Machine-learning estimates, not calculations

[surrogate HSE06] ZrSiO4 (I41/amd), complex of C on the Zr site and Ti replacing a Si atom: binding energy for all-neutral constituents = 0.84 eV
[ML-predicted HSE06] monoclinic ZrO2, nearest-neighbor pair of a copper atom occupying a zirconium site and calcium substituting for zirconium: E_B (neutral) = 1.13 eV
[ML-estimated HSE06] quartz-type GeO2, complex of a magnesium atom occupying a germanium site and yttrium in place of one germanium atom: energy released by the reaction Mg_Ge(0) + Y_Ge(0) → Mg_Ge–Y_Ge(0) = 2.2 eV
[ML-HSE06] bixbyite In2O3, P_O substitutional defect paired with one Al atom in place of a host In atom at nearest-neighbour distance: binding energy (positive if they attract) (Fermi level at the host's own trapped hole's level) = 0.9 eV
[surrogate HSE06] silicon, one Ga atom in place of a host Si atom with the Sc_Si substitutional defect as its nearest neighbour: binding energy (Fermi level at the valence band's top) = 1.3 eV
[ML-HSE06] Si2N2O (Cmc21), nearest-neighbor pair of Zn at a Si site and Lu replacing a Si atom: complex binding energy for total charge -2 = -0.13 eV
[ML-HSE06] 4H-SiC, substitutional C on the Si site next to interstitial Fe: binding energy for all-neutral constituents = 0.91 eV
[ML-predicted HSE06] wurtzite GaN (P63mc), complex of F on the N site and a Cu atom at an interstitial site: binding energy of the neutral pair = 1.27 eV
[estimated HSE06] CuAu-I ordered InGaAs2 (P-4m2), Cl on As's site next to P on Ga's site, an ordered alloy: charge-neutral pair binding energy = 1.17 eV
[estimated HSE06] rhombohedral perovskite LaAlO3, single Nb atom replacing La adjacent to a single Sn atom replacing La: pair binding energy at total charge 0 = 0.49 eV
[ML-estimated HSE06] cubic BAs (F-43m), interstitial Li atom and C on the As sublattice on neighbouring sites: complex binding energy for total charge 0 = 0.73 eV
[ML-estimated HSE06] crystalline InGaZnO4, with Ga and Zn ordered in rows, complex of zirconium substituting for zinc and a chromium interstitial: complex binding energy for total charge +3 = -0.6 eV
[ML-predicted HSE06] wurtzite ZnO, C_Zn-Cd_Zn complex: binding energy (positive if they attract) (C_Zn(+2) + Cd_Zn(0) → C_Zn–Cd_Zn(+2)) = 0.47 eV
[estimated HSE06] Hf0.5Zr0.5O2 in hafnia's polar orthorhombic form, with Hf and Zr in alternate (001) planes, 1NN complex of an empty O lattice site with the Cd-on-Hf substitution: binding energy (positive if they attract) (between neutral defects) = 7.13 eV
[estimated HSE06] germanium, As at a site normally held by Ge and a single Cu interstitial side by side: binding energy (attraction positive) for As_Ge(+1) + Cu_i(+1) + 2 e⁻ → As_Ge–Cu_i(0) = 0.1 eV
[ML-estimated HSE06] anatase TiO2, C at a site normally held by O in the first coordination shell of substitutional In on the Ti site: binding energy associated with C_O(+1) + In_Ti(-1) → C_O–In_Ti(0) = 0.31 eV
[estimated HSE06] wurtzite AlN, In occupying one Al site next to P at a site normally held by Al: binding energy (positive if they attract) (In_Al(0) + P_Al(-2) → In_Al–P_Al(-2)) = 0.37 eV
[ML-estimated HSE06] zinc-blende GaAs (F-43m), first-neighbour pair formed by In substituting for Ga and a single Fe atom replacing Ga: E_B (neutral) = 0.04 eV
[ML-estimated HSE06] sphalerite ZnSe, Zr on the Zn site next to interstitial N: complex binding energy for total charge +2 = 0.49 eV
[ML-predicted HSE06] Cu2O (Pn-3m), Ag on Cu's site next to Hf on Cu's site: association energy for Ag_Cu(0) + Hf_Cu(+1) → Ag_Cu–Hf_Cu(+1) = 0.22 eV
[ML-HSE06] β-Ga2O3 (C2/m), nearest-neighbor pair of a fluorine atom at an interstitial site and a Ti_Ga substitution: binding energy (positive if they attract) (Ti_Ga(0) + F_i(-1) → Ti_Ga–F_i(-1)) = 0.32 eV
[ML-estimated HSE06] 2H-WSe2, Ag substituting for W next to a F atom at an interstitial site: binding energy of the -1 complex = 0.33 eV
[ML-estimated HSE06] low quartz (SiO2), Ba_Si-Sn_Si pair: complex binding energy, Ba_Si(-1) + Sn_Si(0) → Ba_Si–Sn_Si(-1) = 0.45 eV
[estimated HSE06] 2H-MoS2 (P63/mmc), first-neighbour pair formed by Ga occupying one S site and one C atom in place of a host S atom: binding energy at E_F = mid-gap = 1.14 eV